# Neural-network predictions for known or invented materials

ML-HSE06 + spin-orbit coupling run on Si1−xSnx (x = 0.0625)/Si1−xGex (x = 0.875) heterojunction, (001) orientation, at the in-plane lattice constant of Si0.75Ge0.25 finished: predicted bandgap of Si0.125Ge0.875 = 0.65 eV
ML-HSE06 + spin-orbit coupling run on GaAs/In0.0625Al0.1875Ga0.75As0.625P0.375 heterojunction, (001) orientation, at the in-plane lattice constant of AlP finished: predicted bandgap of In0.0625Al0.1875Ga0.75As0.625P0.375 = 1.78 eV